Compound	Space group	Method	Bulk modulus K [GPa]
monoclinic Ca$_{3}$V$_{2}$TaN$_{6}$	#12	ML-r²SCAN	191
triclinic NaAlAs$_{2}$S$_{5}$	#1	ML-r²SCAN	21.1
mozartite CaMnSiO$_{4}$(OH)	-	ML-r2SCAN+U	122
cubic Na$_{3}$Ag$_{2}$Pt$_{15}$O$_{20}$	#223	ML-r²SCAN	213
rhombohedral CdMnO$_{2}$	#160	ML-r2SCAN+U	111
orthorhombic LaGa$_{2}$P$_{3}$	#38	ML-r2SCAN+rVV10	77
monoclinic Ti$_{3}$C$_{2}$	#12	ML-r²SCAN	189
monoclinic Li$_{4}$CdIn$_{2}$GeTe$_{2}$S$_{6}$	#3	ML-r2SCAN+rVV10	37.3